Machine-learning estimates, not calculations

| crystal | space group | case | functional | remark | result |
|---|---|---|---|---|---|
| IGZO (InGaZnO4) | P2/m | pair made of a Sn substitutional on Zn and an In monovacancy, an ordered alloy | ML-predicted HSE06 | shallow levels aren't counted | transition level ε(0/+2) measured from the VBM 0.77 eV |
| α-alumina | - | pair made of a Sr substitutional on Al and a Cu interstitial | ML-predicted HSE06 | - | association energy for (Sr_{Al}–Cu_{i})[0] formed from Sr_{Al}[−1] + Cu_{i}[+1] (energy released on pairing) 0.71 eV |
| cubic diamond (carbon) | - | pair made of a Pt substitutional and a Sn substitutional | estimated HSE06 | - | association energy for (Pt_{C}–Sn_{C})[+1] formed from Pt_{C}[+1] + Sn_{C}[0] (energy released on pairing) 1.04 eV |
| 3C-silicon carbide | F-43m | vacancy-mediated Zn diffusion on the C sublattice, doubly positive | ML-estimated HSE06 | - | migration barrier 5.37 eV |
| wurtzite aluminum nitride | P6_3mc | pair made of a S substitutional on N and a Na interstitial | ML-predicted HSE06 | - | association energy for (S_{N}–Na_{i})[+2] formed from S_{N}[+1] + Na_{i}[+1] (energy released on pairing) -0.48 eV |
| alpha-quartz silica | P3_221 | pair made of a F interstitial and a K interstitial | ML-estimated HSE06 | shallow levels aren't counted | transition level ε(0/+1) measured from the VBM 0.93 eV |
| ZB gallium arsenide | - | pair made of a Sr substitutional on Ga and a N interstitial | ML-HSE06 | shallow levels aren't counted | transition level ε(−1/0) measured from the VBM 0.75 eV |
| orthorhombic disilicon dinitride oxide | Cmc2_1 | Cr hopping between interstitial positions, triply positive | ML-r²SCAN | - | migration barrier 0.7 eV |
| tetragonal strontium titanate | - | pair made of a Na substitutional on Sr and an Y substitutional on Ti | estimated HSE06 | shallow levels aren't counted | transition level ε(−2/−1) measured from the VBM 0.55 eV |
| 2H-molybdenum disulfide | - | pair made of a Ta substitutional on Mo and a W substitutional on Mo | surrogate HSE06 | - | association energy for Fermi level at the conduction band minimum (energy released on pairing) -0.13 eV |
| β-Ga2O3 | C2/m | Sr on Ga's site next to Te on O's site | ML-HSE06 | shallow levels aren't counted | transition level ε(+3/+4) measured from the VBM 0.7 eV |
| baddeleyite-type hafnium oxide | - | pair made of an Al substitutional on Hf and an O interstitial | ML-predicted HSE06 | - | association energy for Fermi level at the conduction band minimum (energy released on pairing) 0.03 eV |
| calcium fluoride (CaF2) | Fm-3m | pair made of a B substitutional on Ca and a Ca monovacancy | surrogate HSE06 | - | association energy for (B_{Ca}–V_{Ca})[−3] formed from B_{Ca}[−1] + V_{Ca}[−2] (energy released on pairing) -0.28 eV |
| fluorite-type cobalt disilicide | Fm-3m | vacancy-mediated Sr diffusion on the Co sublattice | surrogate r²SCAN | - | migration barrier 2.92 eV |
| tungstenite (tungsten disulfide) | P6_3/mmc | pair made of a Lu substitutional on W and a Zr substitutional on W | ML-estimated HSE06 | shallow levels aren't counted | transition level ε(−3/−2) measured from the VBM 1.13 eV |
| 2H-tungsten diselenide | P6_3/mmc | pair made of a Ti substitutional on W and a H interstitial | surrogate HSE06 | shallow levels aren't counted | transition level ε(−1/0) measured down from the CBM 1.2 eV |
| rhombohedral lanthanum aluminate | - | pair made of a Be substitutional on La and a Mg substitutional on Al | ML-estimated HSE06 | - | association energy for (Be_{La}–Mg_{Al})[+1] formed from Be_{La}[+2] + Mg_{Al}[−1] (energy released on pairing) 1 eV |
| wurtzite gallium nitride | - | pair made of a F substitutional on N and a Cr interstitial | surrogate HSE06 | - | association energy for (F_{N}–Cr_{i})[+1] formed from F_{N}[0] + Cr_{i}[+1] (energy released on pairing) 0.98 eV |
| BN | F-43m | Nb on B's site next to Si on B's site | ML-estimated HSE06 | - | association energy for (Nb_{B}–Si_{B})[0] formed from Nb_{B}[−1] + Si_{B}[+1] (energy released on pairing) 1.33 eV |
| silicon-I | - | pair made of a Sc substitutional and a F interstitial | estimated HSE06 | shallow levels aren't counted | transition level ε(+1/+2) measured from the VBM 0.05 eV |
| monoclinic zirconia | P2_1/c | vanadium hopping between interstitial positions, net charge +5 | ML-predicted HSE06 | - | migration barrier 1.96 eV |
| rutile (titanium dioxide) | - | pair made of a Re substitutional on Ti and a Ni interstitial | estimated HSE06 | - | association energy for (Re_{Ti}–Ni_{i})[+5] formed from Re_{Ti}[+3] + Ni_{i}[+2] (energy released on pairing) -0.26 eV |
| bromellite (beryllium oxide) | - | pair made of a Ge substitutional on Be and an O monovacancy | ML-predicted HSE06 | shallow levels aren't counted | transition level ε(−3/−2) measured from the VBM 8.59 eV |
| zinc-blende ZnSe | F-43m | Sb on Zn's site next to Zr on Zn's site | estimated HSE06 | - | association energy for (Sb_{Zn}–Zr_{Zn})[−1] formed from Sb_{Zn}[−1] + Zr_{Zn}[0] (energy released on pairing) 0.45 eV |